Calculated results with some random noise added

Compound, Symmetry, Case, Functional, Result
monoclinic HfO2, P21/c, C on O's site next to Ta on Hf's site, approximate hybrid DFT (HSE06), pairing energy (energy released on pairing) for E_F = E_v + E_g/2 1.04 eV
diamond cubic silicon, -, substitutional indium complexed with substitutional indium, approximate hybrid DFT (HSE06), pairing energy (energy released on pairing) for (In_Si-In_Si)^{0} from In_Si^{0} + In_Si^{0} 1.18 eV
bixbyite indium oxide, -, magnesium substituting for indium complexed with molybdenum substituting for indium, approximate hybrid DFT (HSE06), pairing energy (energy released on pairing) for (Mg_In-Mo_In)^{+1} from Mg_In^{-1} + Mo_In^{+2} 1.39 eV
HZO, "Pc, no. 7", "carbon substituting for oxygen complexed with titanium substituting for hafnium, an ordered alloy", approximate hybrid DFT (HSE06), pairing energy (energy released on pairing) for (C_O-Ti_Hf)^{+2} from C_O^{+2} + Ti_Hf^{0} 1.5 eV
3C-SiC, F-43m, N on C's site next to a vacancy of C, approximate hybrid DFT (HSE06), pairing energy (energy released on pairing) for (N_C-V_C)^{+3} from N_C^{+1} + V_C^{+2} -0.71 eV
low quartz (silica), -, aluminum substituting for silicon complexed with carbon substituting for silicon, approximate hybrid DFT (HSE06), pairing energy (energy released on pairing) for (Al_Si-C_Si)^{0} from Al_Si^{0} + C_Si^{0} 1.33 eV
zinc-blende GaAs, F-43m, Ga on As's site next to Ga on As's site, approximate hybrid DFT (HSE06), pairing energy (energy released on pairing) for neutral defects 0.71 eV